Ti in P63/mmc, Al as a dilute alloying solute / ML-r2SCAN / ΔH_sol (elemental solute reference): -1.01 eV
C in P63/mmc, Mg as a dilute alloying solute / ML-r2SCAN+rVV10 / ΔH_sol (elemental solute reference): 6.45 eV